Predictions of a model fitted to DFT for real and hypothetical materials (not simulated directly):

ML-r2SCAN run on Al9Rh3Sc2 (Cmcm) finished: modulus of elasticity in shear = 87 GPa
an ML model of a dielectric-dependent hybrid with spin–orbit coupling run on Sr0.5Pb0.5Hf0.5Ti0.5O3/lead zirconate, strained to La0.5Y0.5Sc0.75Lu0.25O3 (001) (remark: this method failed a lab check) finished: barrier height for holes going from Sr0.5Pb0.5Hf0.5Ti0.5O3 to PbZrO3 = 0.02 eV
ML-HSE06 with spin–orbit coupling run on Ga0.5625In0.4375As/In0.4375Al0.3125Ga0.25As, strained to Zn0.5625Mg0.4375Te (001) (remark: this method failed a lab check) finished: barrier height for electrons going from In0.4375Ga0.5625As to In0.4375Al0.3125Ga0.25As = 0.34 eV
ML-r2SCAN+rVV10 run on BRbS8SrTa2 (C2/m) finished: CBM effective mass = 1.72 mₑ
ML-r2SCAN+rVV10 run on orthorhombic iridium monosilicide (011) on C49 zirconium disilicide (010) (remark: this method failed a lab check) finished: work of separation = 3.22 J/m²
ML-r2SCAN+rVV10 run on Li5O5Tc (C2/m) finished: modulus of elasticity in shear = 74 GPa
ML-r2SCAN+U+rVV10 run on Ag7NaNi4O8 (R32) finished: E_f = -0.65 eV atom⁻¹
ML-r2SCAN run on F16In2ScSm3 (P2/c) finished: E_f = -3.80 eV atom⁻¹
ML-r2SCAN+rVV10 with HSE06 band edges run on rhenium (0001)/yttrium oxyfluoride (0001) interface finished: n-type Schottky barrier = 2.97 eV
ML-r2SCAN run on LiO6Pb2Sc (R3), neutral oxygen monovacancy, under oxygen-rich conditions finished: energy of formation = 1.86 eV
ML-r2SCAN+rVV10 run on TiN(001) on Sr-ended SrSnO3(010) (orthorhombic perovskite structure) (remark: this method failed a lab check) finished: work of separation = 0.91 J/m²
ML-HSE06 run on CdP4 (P2_1/c) finished: clamped-ion dielectric permittivity ε(∞) = 10.5
ML-r2SCAN run on BaCaO7Ta2 (Immm), T = 300 K finished: lattice thermal conductivity κ_pure of isotopically pure material = 3.9 W/mK
ML-r2SCAN run on SrCuSn6 (P4/mmm), (112) surface finished: work function φ = 3.97 eV
ML-r2SCAN+rVV10 with HSE06 band edges run on orthorhombic silver thioarsenate (110) with an orthorhombic AuSn4 (001) overlayer (remark: this method failed a lab check) finished: n-type Schottky barrier = 0.48 eV
ML-r2SCAN run on Au3Cu (Cmmm) finished: incompressibility = 153 GPa
ML-r2SCAN with HSE06 band edges run on Cu(BF4)F2 (C2/m), F vacancy, in the growth that favours it most (remark: further charges may be stable) finished: formation energy (E_F = E_g/2) = 0.66 eV
ML-r2SCAN with hybrid band edges run on amorphous terbium(III) oxide/gallium antimonide (remark: a learned potential made the glass; this method failed a lab check; 4f levels left out) finished: CBO (barrier for electrons) = 1.90 eV
ML-r2SCAN run on TiCoY (P3m1) finished: E_f = -0.08 eV atom⁻¹
ML-r2SCAN run on Cs4Np3Ge4O17 (P-1) finished: E_f = -2.50 eV atom⁻¹
ML-r2SCAN run on Ir5MnMoRu (Amm2) finished: modulus of elasticity in shear = 177 GPa
ML-r2SCAN+rVV10 with HSE06 band edges run on Y(0001) on TiO2(101) (rutile structure) finished: n-type Schottky barrier = 0.36 eV
ML-r2SCAN run on NaS4Ti (C2/c) finished: CBM effective mass = 1.60 mₑ
ML-r2SCAN run on AlB2GaScV (R3m) finished: E_f = -0.58 eV atom⁻¹